{"compound": "Ba3Tl8Zn3O18", "space_group": "P-1", "method": "ML-DFT-r2SCAN", "valence-band hole effective mass [m_0]": 2.71}
{"compound": "CaMg4Te5", "space_group": "I4/mmm", "method": "ML-r2SCAN+rVV10", "valence-band hole effective mass [m_0]": 0.64}
{"compound": "Na2ZrTi2RuO8", "space_group": "Cmmm", "method": "ML-r2SCAN+U", "valence-band hole effective mass [m_0]": 2.50}
{"compound": "Cs3RbCu2P2", "space_group": "Pm", "method": "ML-r2SCAN+rVV10", "valence-band hole effective mass [m_0]": 1.79}
{"compound": "Rh6VO4(PO4)5", "space_group": "Imm2", "method": "ML-DFT-r2SCAN", "valence-band hole effective mass [m_0]": 7.4}
{"compound": "Ta2CoIrSn2", "space_group": "Pm", "method": "ML-DFT-r2SCAN", "valence-band hole effective mass [m_0]": 1.23}
{"compound": "Mg2O(CN2)", "space_group": "P-4m2", "method": "ML-r2SCAN+rVV10", "valence-band hole effective mass [m_0]": 2.02}
{"compound": "Rb2Cu2US4", "space_group": "C2/m", "method": "ML-DFT-r2SCAN", "valence-band hole effective mass [m_0]": 2.00}